Estimates, from a fitted model

Columns: ML-estimated static relative permittivity; ML-estimated shear modulus [GPa]; ML-estimated fundamental band gap [eV]; ML-estimated elastic modulus [GPa]; ML-estimated highest optical phonon frequency [cm⁻¹]
MnNi0.92Al0.16Si1.8048Ge0.1152O6 = 8.4 70 4.1 172 1000
KI0.5F0.5 = 5.9 9.5 6.3 23.9 200
As2SbSe3 = 54 14.4 1.1 35.2 250
Ge0.2Si0.8O2 (P41212, #92) = 4.74 36.3 7.2 70 1200
Cl4 O1 Tl6 = 24.6 7.6 2.5 20.5 340
Ca3Cl2O2 = 9.6 34.5 6.4 86 450
O4 Pb1 Te1 = 26.1 34.7 3.2 88 760
Bi1 Mg2 Mn1 O5 = 16.4 61 1.7 152 730
K1 Nb1 O4 Zn1 = 9.6 23.3 4.4 63 860
La4 O11 P2 = 13.9 49.6 6.5 130 1100
Rb0.6Li0.4TaO3 = 157 92 3.9 226 860
Cr2 Eu1 O4 = 12.7 69 1.9 173 640
K2 Mg2 O12 Te3 = 9.3 47.8 3.4 123 860
Ho2 O12 S3 = 6.8 26.1 7.2 67 1300
Yb0.77VBi0.23O4 = 16.5 48.2 3.2 129 930
B3 Ca4 Er1 S14 Sn2 = 12.2 20.7 2.5 53 740